Surrogate-model predictions for possibly hypothetical materials

formula, symmetry, system, method, remark, transition level above valence band (+1/0) [eV]
LaCuHf2N4, Cmcm, P on the N site, ML-r2SCAN with HSE06 band edges, further charges may be stable, 0.3
K2Ag4Be2O5, P42/mnm, Ag self-interstitial, ML-HSE06, further charges may be stable, 1.9
CuCdGaS3, Cm, In on the Cd site, ML-HSE06, further charges may be stable, 1.4
LaAgTe2, P2/m, Sr on the Ag site, ML-r2SCAN+rVV10 with HSE06 band edges, further charges may be stable, 1.5
double perovskite Ba2InNbO6, -, F on the O site, ML-r2SCAN with HSE06 band edges, further charges may be stable, 4.2
La3Cu3Bi4, I-43d, Pd on Bi's site, ML-r2SCAN+rVV10 with HSE06 band edges, further charges may be stable, 0.2
KRaLaWO6, F-43m, Ta on the W site, ML-HSE06, further charges may be stable, 0.8
Sr2Sn, Pnma, Sn vacancy, ML-r2SCAN with HSE06 band edges, further charges may be stable, 0.5